Approximate values from a learned model:

compound  space group  functional  width of hyperbolic range [eV]
Ga₄Ge₃  P4̄m2, tetragonal  ML-r²SCAN  0.000
La₂Ir₂Si₂N  C2/m, monoclinic  ML-r²SCAN  0.000
In3Ag4SnAu3  Amm2  ML-r²SCAN  0.000
Sc2Pd2Si3  Cmcm  ML-r²SCAN  0.000
Ni3Ge  C2/m  ML-r²SCAN  0.000
Ba2Ir3Sb4  Fmmm  ML-r²SCAN  0.000
La₂GaSi₅Ag₄Pd₃  P1, triclinic  ML-r²SCAN  0.000
Co₂RhHg₂  C2/c, monoclinic  ML-r²SCAN  0.000
Pt₃Ru₂RhFe₃  P4mm, tetragonal  ML-r²SCAN  0.000
Sc₄Ir₃Ga  P4/mmm, tetragonal  ML-r²SCAN  0.000
In₈RhMn₂  P1̄, triclinic  ML-r²SCAN  0.000
Ba₆Mg₃ZnNiPd₅  I4/mmm, tetragonal  ML-r²SCAN  0.000
SrMn₄Ge₃  P4/mmm, tetragonal  ML-r²SCAN  0.000
GdMg₃Ga  P2₁/m, monoclinic  ML-r²SCAN  0.000
CaFe₂B₂  Fddd, orthorhombic  ML-r²SCAN  0.000
ZrAuMn₃  I4̄m2, tetragonal  ML-r²SCAN  0.000
Y₂MgSn  Amm2, orthorhombic  ML-r²SCAN  0.000
ThAlSb  P-62m  ML-r²SCAN  0.000
La4Si2Pt3W9  Cm  ML-r²SCAN  0.000
NbCu₂Te₂Se  P2₁/m, monoclinic  ML-r2SCAN+rVV10  0.038
CaBa3Ir8  R3m  ML-r²SCAN  0.000
NbAu₃  P6̄m2, hexagonal  ML-r²SCAN  0.000
Sr₄Zn₂B₃Sb₄As₄Rh₃  P4̄m2, tetragonal  ML-r²SCAN  0.146
Cr₂NiIr  P4/mmm, tetragonal  ML-r2SCAN+rVV10  0.000